Estimated by a model fitted to DFT

## zinc-blende AlAs, Mo on interstitial sites carrying total charge +2
estimated r2SCAN results
energy barrier for diffusion (excluding formation): 1.27 eV

## BN, Ca atom at an interstitial site in the +2 charge state, zinc-blende
surrogate r2SCAN results
activation energy for migration: 2.02 eV

## zinc-blende BAs, Si interstitial carrying total charge +1
estimated HSE06 results
long-range migration barrier: 1.56 eV

## GaP [F-43m], Pd interstitial [0], zinc-blende
estimated r2SCAN results
migration barrier: 0.45 eV

## Cu2O [Pn-3m], interstitial Fe diffusion, cuprite, charge +2
ML-HSE06 results
activation energy for migration: 0.64 eV

## zinc-blende ZnSe, mobile interstitial Mo with charge 0
estimated r2SCAN results
migration barrier: 1.07 eV

## HfSiO4 [I41/amd], +1 state of Sb on interstitial sites, zircon-type
ML-predicted r2SCAN results
energy barrier for diffusion (excluding formation): 0.69 eV

## SnO2, interstitially diffusing Ge in charge state 0, rutile
ML-estimated HSE06 results
migration barrier: 0.59 eV